ML estimates for materials that may not exist (not simulated directly)

When monoclinic C10H12N6O2 (space group P2_1/c) (calculated at 300 K) is calculated with ML-r²SCAN+rVV10, the lattice thermal conductivity κl in the absence of isotopic disorder is 2.0 W/m-K.
When the Sn3Ti/ZrO2 interface is calculated with ML-r2SCAN meta-GGA (remark: a learned potential made the glass), the work of adhesion Wad for rigid separation is 1.1 J m⁻².
When the interface of β-Ga0.75Al1.25O3 with β-Ga1.75In0.25O3 on a (−201) β-Ga2O3 substrate is calculated with an ML model of a dielectric-dependent hybrid + SOC (remark: this method failed a lab check), the conduction-band offset (β-In0.25Ga1.75O3 minus β-Al1.25Ga0.75O3) is -1.1 eV.
We ran ML-r2SCAN meta-GGA on the (110) surface of In2O2(SiO3) (space group Cmcm) and found that its valence band maximum below the vacuum level is 7.1 eV.
We ran ML-HSE06 hybrid DFT on the tetragonal CsBa2Fe2F11(101) surface (space group I4/mmm) (from the bulk band edges) and found that its valence band maximum below the vacuum level is 8.5 eV.
We ran ML-r²SCAN+rVV10 on glassy Si-C-N (22 at.% C and 18 at.% N, balance Si, mass density 2.200 g cm⁻³) (remark: a learned potential made the glass) and found that its elastic modulus is 128 GPa.
We ran ML-r2SCAN meta-GGA on monoclinic Sr6AsP3 (space group P2_1/c) and found that its optical dielectric constant is 6.6.
We ran ML-r2SCAN meta-GGA on triclinic Ba2Ga7O18 (space group P-1) (remark: without LO-TO splitting) and found that its ω_max(Γ) is 1140 cm^-1.